At the ML-r²SCAN level, RuTa on amorphous SiO2 (remark: a learned potential made the glass) shows a unrelaxed work of separation of 1.72 J/m².

According to an ML model of a dielectric-dependent hybrid with spin–orbit coupling, the K$_x$Na$_{1-x}$NbO$_3$ (x = 0.5)/YInO$_3$ heterojunction grown on NdGaO$_3$(001) (remark: this method failed a lab check) has a hole barrier from the first layer into the second of -0.25 eV.

At the ML-HSE level, Li on Hg's site in HgZn3Se4 (Pmn21) (remark: further charges may be stable) shows a transition level above valence band (0/-1) of 0.04 eV.

According to ML-r²SCAN, AlCrGa4C6 (R3m) (temperature: 300) has a mean lattice thermal conductivity with one isotope of each element at 300 K by the Boltzmann equation in r2SCAN of 47 W/(m K).

At the ML-r²SCAN level, LuNi (Pnma) shows a shear modulus of 30.5 GPa.

At the ML-r²SCAN level, ordered Ba$_{0.5}$Sr$_{0.5}$PtO$_3$ (No. 11) shows a hole mass of 3.11 m_e.

According to ML-r²SCAN, MgZr(BO$_3$)$_2$ (No. 167) has an estimated band gap of 5.04 eV.

At the ML-r²SCAN level, Re in Ta at 400 K shows a free energy of segregation to grain boundaries of -0.19 eV.